These calculated values have been blurred a little, so none is exact

{"compound": "monoclinic HfO2", "space_group": "P21/c", "system": "1NN complex of the F_O substitutional defect with S occupying one O site", "method": "approximate HSE06", "remark": "a level of F_O–S_O may be missing", "+3/+1 level, VBM-referenced [eV]": 1.55}